Estimates, from a fitted model

For each compound: ML-estimated Young's modulus [gigapascals]; ML-estimated Debye temperature θ_D [kelvins]; ML-estimated bulk modulus [GPa]; ML-estimated thermal expansion coefficient α [10⁻⁶/K]
C5FeLiNbTaTi (#225), 398, 650, 230, 9
I2O7, 58, 270, 28, 29
Hg-Au compound HgAu, 40.0, 110, 80, 27
Pb-Ag compound PbAg5, 67, 180, 80, 22
Pt0.96Pd0.04, 168, 240, 290, 9
cesium titanium niobium nitride Cs7Ti7Nb3N3, 32.4, 160, 24, 21
Ga2HgTe4, 46.5, 180, 32, 10
samarium lead oxide Sm2Pb2O7, 182, 380, 160, 10
Ti0.91Zr0.09B2, 559, 1200, 250, 6.9
Ti2AlC0.35N0.65, 291, 720, 160, 8
Eu2Ag5Sb3, 48.7, 160, 51, 19
Cu-Pd compound Cu1.11Pd0.89, 136, 300, 160, 14
tantalum titanium nitride Ta5TiN6, 475, 520, 330, 6.4
Gd-Cr-Mo compound GdCrMo, 104, 260, 100, 9
Au-Pd compound Au0.6Pd0.4, 114, 210, 170, 13
Ag-Os compound Ag0.92Os0.08, 95, 210, 110, 17